Machine-learning estimates for possibly hypothetical materials (not simulated directly).

We ran ML-r2SCAN+rVV10 with HSE06 band edges on I4/mmm Ca4Sb2O(001) on P-3m1 Pr2O2S(0001) (remark: 4f levels left out) and found that its valence offset (film less substrate) is 2.53 eV. We ran ML-r2SCAN+rVV10 with HSE06 band edges on a BaZnOS(010)/SrSb2O6(11-20) heterostructure and found that its valence offset (film less substrate) is 2.20 eV.